At the ML-r2SCAN+rVV10 level, non-crystalline Sb₁₉Se₃₆Te₄₅ (remark: a learned potential made the glass) shows a density of 5.45 g/cm3.
At the ML-HSE06 hybrid DFT level, Nb₂TiTe₆ [#12] shows a predicted electronic band gap of 0.00 eV.
At the ML-r2SCAN meta-GGA level, a neutral Ti vacancy (VTi) in MnTi₅ [#123] (in the titanium-rich limit) shows a defect formation enthalpy ΔH_f of 1.97 eV.
At the ML-r2SCAN meta-GGA level, TaB in contact with 3C-SiC (110) shows an interfacial energy of 2.96 J/m2.
According to an ML model of a learned potential, non-crystalline Sb₅Se₉₅ has a density of 4.21 g/cm3.
At the ML-r2SCAN with HSE06 band edges level, C on As's site in Cd2Si2AsP3 [C2] (remark: further charges may be stable) shows a (0/−) level relative to the valence band maximum of 0.03 eV.
According to ML-r2SCAN meta-GGA, the (110) surface of YHf [P4/nmm] has a surface energy σ of 1.24 J/m2.
At the ML-r2SCAN meta-GGA level, Ga₃CuZr [#119] shows a formation energy of -0.37 eV atom⁻¹.
At the ML-r2SCAN+rVV10 with HSE06 band edges level, monolayer PdS2 on Ta(110) (remark: this method failed a lab check) shows an n-SBH of 1.31 eV.
According to ML-HSE06 + spin-orbit coupling, In0.5Ga0.5P/GaAs0.75P0.25 on In0.1875Ga0.8125As(001) (remark: this method failed a lab check) has a conduction band offset ΔE_c (positive if lower in the first layer) of -0.09 eV.
At the ML-r2SCAN+rVV10 level, Ru(0001) on V2C(110) (ζ-Fe2N structure) (remark: this method failed a lab check) shows an ideal work of separation of 4.85 J/m2.
At the ML-r2SCAN+rVV10 level, Zr2SnS6 [P21/c] (at 300 K) shows a phonon thermal conductivity of the isotopically pure crystal of 3.3 W m⁻¹ K⁻¹.
At the ML-HSE06 + spin-orbit coupling level, the interface of Si with In₀.₁₂₅Al₀.₁₂₅Ga₀.₇₅P, coherently strained to (110)-oriented GaAs (remark: this method failed a lab check) shows a conduction band offset ΔE_c (positive if lower in the first layer) of 0.57 eV.
According to ML-HSE06 + spin-orbit coupling, the interface of ZnCdSe (Zn content 18.75%) with ZnSeTe (Te content 93.75%), coherently strained to (001)-oriented ZnTe (remark: this method failed a lab check) has a valence band offset ΔE_v (positive if lower in the second layer) of -0.73 eV.
At the ML-r2SCAN+rVV10 level, the Ta₂Se/ML ZrS₂ junction shows an unrelaxed interfacial cleavage energy of 0.43 J/m2.
At the ML-r2SCAN meta-GGA level, Sr4PdO6 [R-3c] (remark: without LO-TO splitting) shows a highest optical phonon frequency at Γ of 534 cm-1.